Estimates for ideal, clean interfaces

1. film of cubic Xe(111) on monoclinic BiO2(100): surrogate r²SCAN+rVV10 work of separation 0.14 J/m²